Formula	Space group	System	Functional	Remark	Midgap formation energy [eV]
Zn4Se3S	P-43m	Cl on Se's site, in the growth that favours it most	ML-r2SCAN with HSE06 band edges	further charges may be stable	0.15